Estimated by a model fitted to DFT

1. cubic yttrium sesquioxide, Sn–Zr complex (Sn_Y–Zr_Y): surrogate HSE06 pairing energy for neutral pair from neutral constituents (positive means attraction) 2.14 eV
2. elemental silicon, Co–Fe complex (Co_i–Fe_i): ML-HSE06 pairing energy for Co_i^{•} + Fe_i^{×} -> (Co_i–Fe_i)^{•} (positive means attraction) 0.28 eV
3. 2H-moly disulfide, Nb–Zr complex (Nb_Mo–Zr_Mo): estimated HSE06 pairing energy for Nb_Mo′ + Zr_Mo′′ -> (Nb_Mo–Zr_Mo)′′′ (positive means attraction) -0.96 eV
4. hafnium(IV) oxide in Pca21, #29, C–Se complex (C_O–Se_O): surrogate HSE06 pairing energy for C_O^{••} + Se_O^{×} -> (C_O–Se_O)^{••} (positive means attraction) 1.63 eV
5. β-trisilicon tetranitride, La–Re complex (La_Si–Re_Si): ML-estimated HSE06 pairing energy for Fermi energy at the valence band edge (positive means attraction) 0.15 eV
6. gallium monoarsenide, Ca–Fe complex (Ca_Ga–Fe_Ga): ML-HSE06 pairing energy for Ca_Ga′ + Fe_Ga^{×} -> (Ca_Ga–Fe_Ga)′ (positive means attraction) 0.09 eV
7. θ-aluminum(III) oxide in C2/m, #12, In–Co complex (In_Al–Co_i): ML-predicted HSE06 pairing energy for In_Al^{×} + Co_i^{•} -> (In_Al–Co_i)^{•} (positive means attraction) 0.08 eV
8. hafnium zirconate in Pc, #7, In–Mn complex (In_Hf–Mn_Zr), compositionally ordered alloy: surrogate HSE06 pairing energy for In_Hf′ + Mn_Zr′ -> (In_Hf–Mn_Zr)′′ (positive means attraction) -0.02 eV
9. cubic scandium sesquioxide, Mg–vacancy complex (Mg_Sc–V_O): ML-estimated HSE06 pairing energy for Mg_Sc′ + V_O^{•} -> (Mg_Sc–V_O)^{×} (positive means attraction) 0.46 eV
10. rhombohedral perovskite lanthanum aluminium oxide, Lu–Cl complex (Lu_La–Cl_i): surrogate HSE06 pairing energy for Lu_La^{×} + Cl_i^{×} -> (Lu_La–Cl_i)^{×} (positive means attraction) 0.33 eV
11. gallium mononitride, Fe–Nb complex (Fe_Ga–Nb_Ga): ML-HSE06 pairing energy for Fe_Ga^{×} + Nb_Ga^{•} -> (Fe_Ga–Nb_Ga)^{•} (positive means attraction) 0.63 eV
12. zinc-blende InP in F-43m, Ca on In's site next to Se on P's site: surrogate HSE06 pairing energy for Ca_In′ + Se_P^{•} -> (Ca_In–Se_P)^{×} (positive means attraction) 0.55 eV
13. α-quartz silicon(IV) oxide, C–Sc complex (C_Si–Sc_Si): ML-estimated HSE06 pairing energy for neutral pair from neutral constituents (positive means attraction) 1.47 eV
14. CuAu-I ordered InGaAs2, Al–B complex (Al_Ga–B_In), compositionally ordered alloy: ML-predicted HSE06 pairing energy for Fermi energy at mid-gap (positive means attraction) 0.01 eV
15. Cu2O in Pn-3m, Mo on Cu's site next to a vacancy of Cu: ML-estimated HSE06 pairing energy for neutral pair from neutral constituents (positive means attraction) 1.92 eV
16. aluminium nitride, Nb–Ti complex (Nb_Al–Ti_Al): estimated HSE06 pairing energy for Nb_Al′ + Ti_Al′ -> (Nb_Al–Ti_Al)′′ (positive means attraction) 0.57 eV